The following values are all machine-learning estimates of the named functional's results, rather than calculations or measurements. Some random noise has been added.

With exchange and correlation described by ML-DFT-HSE06, the defect-defect binding energy for the nearest-neighbour pair of the Al adatom and an added Ag atom on top of the layer in MoS2 monolayer (remark: all defects neutral) is 1.1 eV.
ML-DFT-HSE06 puts the interstitial trapping energy for the Au_i defect bound to the vacancy-centred AsV cluster in diamond-cubic Ge (Fd-3m) (remark: all defects neutral) at 4.2 eV.
Next is an interface holding S impurities at 1.1e15 cm⁻² between Ca(111) and Ti-terminated Ti2AlC(0001) (remark: this method has passed no lab check, and failed one on pairs that react), where ML-r2SCAN+rVV10 puts the relaxed work of adhesion at 1.9 J m⁻².
Note that the ML-DFT-HSE06 binding energy (positive if they attract) (between neutral defects) for interstitial Cr next to interstitial Zn in diamond-cubic Ge (Fd-3m) is about 1.0 eV.
ML-DFT-r2SCAN puts the relaxed separation work for the Pt(001)/Hf-terminated SrHfO3(010) interface with 1.1e15 atoms/cm² of O (remark: not checked against measurements) at 1.03 J m⁻².
Q: What is the ML-r2SCAN+rVV10 work of separation (relaxed separated slabs minus the joined interface, per unit area, with the impurity on its preferred side) for Ir(001) on β-gallia-type Al2O3(100) with 10.7 atoms of Zr per square nanometre trapped beneath the film (remark: this method failed a lab check: a work of adhesion's change between two substrates)? A: about 1.90 J m⁻².
Using ML-DFT-HSE06, we find that the binding energy (positive if they attract) (between neutral defects) for a defect pair of cobalt substituting for copper and nitrogen substituting for oxygen in cubic copper(I) oxide (Cu2O) (Pn-3m) is 1.9 eV.
ML-DFT-HSE06 puts the neutral-pair binding energy for a pair of adjacent defects in MoTe2 monolayer comprising a single Sb atom replacing Te and the V_Mo defect at about 0.74 eV.
For the N–Al complex (N_i–Al_i) in Ge, the Eb (neutral defects, positive means attraction) expected from ML-DFT-HSE06 is about 2.9 eV.
At the ML-DFT-HSE06 level, the E_bind (positive = bound) for neutral pair from neutral constituents for the Cr-Co pair (Cr_Ge–Co_Ge) in diamond-cubic germanium (Fd-3m, no. 227) is about 1.4 eV.
